formula & functional & interfacial energy per unit area (γ$_{int}$) [J m⁻²] \\
\hline
PtSi on BP(001) & ML-DFT-r2SCAN & 0.9 \\